# Output of a DFT surrogate for known or invented materials (not simulated directly)

| Compound | Functional | γ_int [J m-2] |
|---|---|---|
| aluminum phosphide (110) contacted by YIn₃ | ML-DFT (r2SCAN) | 0.61 |